Machine-learning estimates, not calculations

Task: estimate the surrogate r2SCAN+rVV10 result for ZrMo2 (110) (Fd-3m) with a Pb (100) (Fm-3m) overlayer.
Answer: ideal work of separation (W_sep) 2.46 J m-2

Task: estimate the surrogate r2SCAN+rVV10 result for Fm-3m NiSi2(110) on P4/nmm LaCuOS(001) (remark: this method failed a lab check: work of separation).
Answer: ideal work of separation (W_sep) 1.52 J m-2

Task: estimate the surrogate r2SCAN+rVV10 result for Cu3NbSe4 (100) (P-43m) with a LaPt2 (110) (Fd-3m) overlayer (remark: this method failed a lab check: work of separation).
Answer: ideal work of separation (W_sep) 1.66 J m-2

Q: What does surrogate r2SCAN+rVV10 give for CuAu(101) on W5Si3(101) (W5Si3 structure) (remark: this method has passed no lab check, and failed one on pairs that react)?
A: The separation work is 3.16 J m-2.

Task: estimate the surrogate r2SCAN+rVV10 result for InGaP2 (100) (P-4m2) [zincblende (110)] with a ZnGa2O4 (100) (Fd-3m) overlayer.
Answer: ideal work of separation (W_sep) 1.87 J m-2

Q: What does surrogate r2SCAN+rVV10 give for Fm-3m Mg2Ge(110) on P213 FeSi(110)?
A: The ideal work of separation (W_sep) is 2.48 J m-2.

Q: What does surrogate r2SCAN+rVV10 give for Zr2InN (0001) (P63/mmc) with a SmRh (100) (Pm-3m) overlayer?
A: The ideal work of separation (W_sep) is 4.44 J m-2.

Q: What does surrogate r2SCAN+rVV10 give for ZrH2 (112) (I4/mmm) with a TaS3 (10-2) (P21/m) overlayer?
A: The ideal work of separation (W_sep) is 1.8 J m-2.